Surrogate-model predictions

When I4/mmm TiGa3(112) on Pnma InSbS3(001) is calculated with ML-predicted r2SCAN+rVV10 (remark: this method failed a lab check: work of separation), the ideal work of separation is 0.83 J/m2.

When the interface between CoAl(110) and X1 oxyorthosilicate-structured La2SiO5(−101) is calculated with ML-predicted r2SCAN+rVV10 (remark: this method failed a lab check: a work of adhesion's change between two substrates), the ideal work of separation is 1.26 J/m2.